Formula, Symmetry, Case, Theory, Result
YSiBrF4, P2_1/m, -, "an ML model of an independent-particle absorption spectrum (r²SCAN, shifted to HSE06's gap)", n(589 nm) 1.84
Sc5Hf2Zr4, C2/m, -, ML-r2SCAN, unscreened Drude plasma frequency ħω_p 2.85 eV
FrNaAgSb, P2_1/m, -, ML-r²SCAN+rVV10, heat of formation with spin-orbit effects included -0.42 eV/atom
CaAlSiN3, P-1, at 300 K, ML-r2SCAN, frequency at 50% cumulative lattice thermal conductivity 85.3 1/cm
Sr6Y3Pa3Al4GaAs17, Cm, -, ML-r²SCAN+rVV10, electron density-of-states effective mass 2.08 m0
CaY2Te3, Immm, -, ML-r²SCAN+rVV10, reflectivity for light of wavelength 633 nm 15.9 %
Li2CaYF8, I-4, -, ML-r2SCAN, total DOS at the Fermi energy 0.79 per eV per atom
Pr2Ta4Ti7C10, Pmma, -, ML-r2SCAN, daylight transmittance of a 10 nm film 30.2 %